{"compound": "a-Ga0.8Ta0.15Y0.05O1.65", "method": "ML-r2SCAN", "remark": "a learned potential made the glass", "energy of formation (E_form) [eV per atom]": -2.45}
{"compound": "a-SiScOxNy (Si:Sc = 95:5, O:N = 94:6)", "method": "ML-r2SCAN", "remark": "a learned potential made the glass", "energy of formation (E_form) [eV per atom]": -2.80}
{"compound": "a-Al0.69Si0.21Ti0.1O1.655", "method": "ML-r2SCAN", "remark": "a learned potential made the glass", "energy of formation (E_form) [eV per atom]": -3.08}
{"compound": "a-Al0.45Y0.29Si0.26O1.63", "method": "ML-r2SCAN", "remark": "a learned potential made the glass", "energy of formation (E_form) [eV per atom]": -3.29}
{"compound": "a-Si0.54Ti0.29Ta0.17O2.085", "method": "ML-r2SCAN", "remark": "a learned potential made the glass", "energy of formation (E_form) [eV per atom]": -2.94}
{"compound": "amorphous Si65Al24Y11 oxynitride with 28% N", "method": "ML-r2SCAN", "remark": "a learned potential made the glass", "energy of formation (E_form) [eV per atom]": -2.46}
{"compound": "a-La2O3-SiO2-TiO2 (molar ratio 34.2:55:10.7)", "method": "ML-r2SCAN", "remark": "a learned potential made the glass", "energy of formation (E_form) [eV per atom]": -3.41}
{"compound": "a-Si0.9Sc0.1O1.95", "method": "ML-r2SCAN", "remark": "a learned potential made the glass", "energy of formation (E_form) [eV per atom]": -2.97}
{"compound": "a-SiYOxNy (Si:Y = 96:4, O:N = 94:6)", "method": "ML-r2SCAN", "remark": "a learned potential made the glass", "energy of formation (E_form) [eV per atom]": -2.80}
{"compound": "a-Sr0.43Si0.34Sc0.23O1.455", "method": "ML-r2SCAN", "remark": "a learned potential made the glass", "energy of formation (E_form) [eV per atom]": -3.30}
{"compound": "a-S0.6Se0.4", "method": "ML-r2SCAN+D3", "remark": "a learned potential made the glass", "energy of formation (E_form) [eV per atom]": 0.06}
{"compound": "amorphous Ta83Si17 oxynitride with 5% N", "method": "ML-r2SCAN", "remark": "a learned potential made the glass", "energy of formation (E_form) [eV per atom]": -2.78}